Surrogate-model predictions

At the ML-predicted r2SCAN+rVV10 level, the molybdenum phosphide (10-11) (P-6m2)/vanadium monoboride (010) (Cmcm) interface shows a W_sep of 5.02 J m⁻².
At the ML-predicted r2SCAN+rVV10 level, the tantalum (110) (Im-3m)/ZrMo2 (110) (Fd-3m) interface shows a W_sep of 4.5 J m⁻².